{"compound": "Zr2Cu2Al", "space_group": "Cmmm", "method": "ML-r2SCAN", "ħω_p (max) [eV]": 4.70}
{"compound": "BaAg6Se4", "space_group": "P4mm, no. 99", "method": "ML-r2SCAN", "ħω_p (max) [eV]": 0.67}
{"compound": "MgSi17Sn13Bi3P", "space_group": "Pm", "method": "ML-r2SCAN", "ħω_p (max) [eV]": 1.90}
{"compound": "La3Sc2Al11Cu7", "space_group": "P2/m", "method": "ML-r2SCAN", "ħω_p (max) [eV]": 4.03}
{"compound": "La3Co2W4", "space_group": "P-6", "method": "ML-r2SCAN", "ħω_p (max) [eV]": 2.70}
{"compound": "Nd3Mg5Ti5Ag2", "space_group": "Pm, no. 6", "method": "ML-r2SCAN", "ħω_p (max) [eV]": 1.80}
{"compound": "Ta4MnFe", "space_group": "P4/mmm, no. 123", "method": "ML-r2SCAN", "ħω_p (max) [eV]": 5.19}
{"compound": "FePt5", "space_group": "P4/mmm, no. 123", "method": "ML-r2SCAN", "ħω_p (max) [eV]": 7.44}
{"compound": "BaAgTe2S4", "space_group": "I-42m, no. 121", "method": "ML-r2SCAN", "ħω_p (max) [eV]": 3.60}
{"compound": "La2Y4Zn2CuPd18", "space_group": "P-3m1, no. 164", "method": "ML-r2SCAN", "ħω_p (max) [eV]": 3.21}
{"compound": "Y3Zn3Ga2", "space_group": "Cmcm, no. 63", "method": "ML-r2SCAN", "ħω_p (max) [eV]": 3.11}
{"compound": "Mg2IrAl6", "space_group": "P-3m1, no. 164", "method": "ML-r2SCAN", "ħω_p (max) [eV]": 4.92}
{"compound": "IrZn8Rh2", "space_group": "C2/m, no. 12", "method": "ML-r2SCAN", "ħω_p (max) [eV]": 5.41}
{"compound": "SrCaSi2Ge", "space_group": "C2/m, no. 12", "method": "ML-r2SCAN", "ħω_p (max) [eV]": 3.22}
{"compound": "Hf2Ru3", "space_group": "Cmcm", "method": "ML-r2SCAN", "ħω_p (max) [eV]": 4.38}
{"compound": "LaAl5Zn9Ni6Ir3", "space_group": "Pm, no. 6", "method": "ML-r2SCAN", "ħω_p (max) [eV]": 4.53}
{"compound": "Hf4Cu3Sb", "space_group": "I4/mmm, no. 139", "method": "ML-r2SCAN", "ħω_p (max) [eV]": 3.14}
{"compound": "Zr2U2AlIr2Ru", "space_group": "Imm2, no. 44", "method": "ML-r2SCAN", "ħω_p (max) [eV]": 1.95}
{"compound": "CaNiSn(PO4)3", "space_group": "Fmm2", "method": "ML-r2SCAN+U", "ħω_p (max) [eV]": 0.56}
{"compound": "Eu3Si6Ge3Ir2Rh", "space_group": "R3m, no. 160", "method": "ML-r2SCAN", "ħω_p (max) [eV]": 2.30}
{"compound": "YRh2Te", "space_group": "R-3m", "method": "ML-r2SCAN", "ħω_p (max) [eV]": 4.00}
{"compound": "BaCaPd4Cr2", "space_group": "P-6m2", "method": "ML-r2SCAN", "ħω_p (max) [eV]": 3.33}
{"compound": "Hf8GeRu4Au2", "space_group": "Pnma", "method": "ML-r2SCAN", "ħω_p (max) [eV]": 3.09}
{"compound": "Zr6Zn6Ga", "space_group": "Immm, no. 71", "method": "ML-r2SCAN", "ħω_p (max) [eV]": 2.84}